Machine-learning estimates (not calculations).

With ML-r2SCAN with HSE06 band edges, we obtain for a C_P center in Ga1 P1 [#186] (remark: further charges may be stable) a (+1/0) defect level above the top of the valence band of 0.01 eV.
With ML-r2SCAN+rVV10, we obtain for amorphous Ti65Hf25La10 oxide (remark: a learned potential made the glass) a modulus of elasticity of 124 GPa.
With ML-r2SCAN+rVV10 with HSE06 band edges, we obtain for a film of Rh(001) on BaWO4(101) (scheelite type) an n-SBH of 2.55 eV.
With ML-r2SCAN meta-GGA, we obtain for As2 Ni2 O7 [#2] an electron effective mass m* of 0.41 m_e.
With an ML model of a dielectric-dependent hybrid+SOC, we obtain for BaSnO3/PbTiO3 on KTaO3(001) (remark: this method failed a lab check) a conduction band lineup (PbTiO3 measured from BaSnO3) of 0.38 eV.
Calculations on Te/Zn site exchange in O1 Sr1 Te2 Zn2 [#160] (charge: 0) with ML-r2SCAN meta-GGA yield a total energy change on exchanging the positions of two nearby atoms of 4.36 eV.
With ML-r2SCAN meta-GGA, we obtain for palladium containing dissolved iron at 750 kelvin an intergranular segregation free energy of -0.08 eV.
With ML-r2SCAN+U and HSE06, we obtain for Sc2Mn2Te2Mo2O15 [Cmm2] a static dielectric constant κ of 18.7.
With ML-r2SCAN meta-GGA, we obtain for molybdenum containing dissolved phosphorus at 400 kelvin an intergranular segregation free energy of -1.84 eV.
With ML-r2SCAN+rVV10, we obtain for Gd2 I2 Si1 [#164] (remark: without LO-TO splitting) a top zone-centre optical mode of 258 cm⁻¹.
With ML-HSE06 hybrid DFT, we obtain for Lu1 Sb1 Te4 [#14] an electronic dielectric constant of 13.1.
Calculations on Co1 Ru1 W1(001) surface [#74] with ML-r2SCAN meta-GGA yield an electron work function of 4.62 eV.
Calculations on Cu/Ga site exchange in Cu7 Ga1 [#187] (charge: 0) with ML-r2SCAN meta-GGA yield a total energy change on exchanging the positions of two nearby atoms of 0.04 eV.
Calculations on glassy Y0.45Si0.33Ta0.22O1.89 with ML-r2SCAN meta-GGA (remark: a learned potential made the glass) yield an estimated Eg (with band tails) of 4.14 eV.
With ML-DFT (PBEsol), we obtain for B1 Ni6(201) surface [#200] a surface energy of 2.50 J/m2.
Calculations on pyrochlore Cd2Sb2O7 with ML-HSE06 hybrid DFT yield an estimated VBM–CBM gap of 2.21 eV.
Calculations on ZnAgAu [Imm2] with ML-r2SCAN meta-GGA yield a plasma energy of 8.42 eV.
Calculations on In4 Ir1 Li3 [#139] with ML-r2SCAN+rVV10 yield a formation energy of -0.33 eV per atom.
Calculations on Ga11 Ni15 V10 Zn3 [#69] with ML-r2SCAN meta-GGA yield a K0 of 163 GPa.
With ML-r2SCAN meta-GGA, we obtain for C8 Cr2 Ga6 Ge6 Y7 Zr5 [#115] a K0 of 117 GPa.
Calculations on Au5 Ba3 Ge5 Sr2 [#164] with ML-r2SCAN meta-GGA yield a modulus of elasticity in shear of 23.9 GPa.
Calculations on B1 O2 Se1 Y1(130) surface [#36] (from the bulk band edges) with ML-r2SCAN meta-GGA yield an IP of 5.63 eV.
With ML-r2SCAN meta-GGA, we obtain for Cs4 O12 Sr1 U3 [#8] an electronic dielectric constant of 3.85.
Calculations on orthorhombic ScSi(010) deposited on hcp Er(0001) with ML-r2SCAN+rVV10 (remark: this method failed a lab check) yield an ideal work of separation (W_sep) of 2.18 J/m2.
Calculations on Ca2 F3 P1 Sn1(111) surface [#129] with ML-r2SCAN meta-GGA yield an electron work function of 3.13 eV.
With ML-r2SCAN+rVV10, we obtain for a neutral Te vacancy in AlSiTe3 [P-31m] (Te-rich) an E_form of 1.90 eV.
With ML-r2SCAN meta-GGA, we obtain for N2 Sc1 Ta2(01-15) surface [#166] an electron work function of 3.44 eV.
With ML-r2SCAN+rVV10 with HSE06 band edges, we obtain for monolayer WSSe (S side down) on Tl(10-10) (remark: this method failed a lab check) an n-SBH of 0.24 eV.
With ML-r2SCAN meta-GGA, we obtain for As2 V1 Zr6 [#189] a modulus of elasticity in shear of 57 GPa.
Calculations on In vacancy diffusion in As7 In8 P1 [#216] (ion charge: 3, path: the easiest) with ML-r2SCAN+rVV10 on a learned potential's paths yield an Em of 1.67 eV.
With ML-r2SCAN meta-GGA, we obtain for Ba1 Cd2 Sb2 [#62] a K0 of 38.5 GPa.
With ML-r2SCAN+rVV10, we obtain for NiAl(110) on Ga2O3(010) (β-gallia structure) (remark: this method failed a lab check) a separation work of 2.10 J/m2.